# Approximate values from a learned model for possibly hypothetical materials

ML-r2SCAN run on In (space group #229), Cu in dilute solid solution finished: enthalpy of dissolution of the solute from its elemental form = 0.71 eV
ML-r2SCAN run on Cu (space group Fm-3m), dilute Y solute finished: enthalpy of dissolution of the solute from its elemental form = 1.07 eV
ML-r2SCAN+rVV10 run on As (space group #166), Co in dilute solid solution finished: enthalpy of dissolution of the solute from its elemental form = 0.95 eV
ML-r2SCAN run on Al (space group #194), Sn in dilute solid solution finished: enthalpy of dissolution of the solute from its elemental form = 1.09 eV
ML-r2SCAN run on Zn (space group #139), Sn in dilute solid solution finished: enthalpy of dissolution of the solute from its elemental form = 0.80 eV
ML-r2SCAN run on Ti (space group #194), Ag in dilute solid solution finished: enthalpy of dissolution of the solute from its elemental form = 0.43 eV
ML-r2SCAN run on fcc Pt, Nb in dilute solid solution finished: enthalpy of dissolution of the solute from its elemental form = -3.55 eV